compound; symmetry; functional; plasma energy ħω_p [eV]
cubic NbCo7; Fm-3m, cubic; ML-r²SCAN; 3.8
orthorhombic Ho2Zn3Ga; Fmmm, orthorhombic; ML-r²SCAN; 4.2
rhombohedral LuHCl; R-3m, rhombohedral; ML-r2SCAN+rVV10; 1.4
BaCuAl6; P4/mmm; ML-r²SCAN; 4.4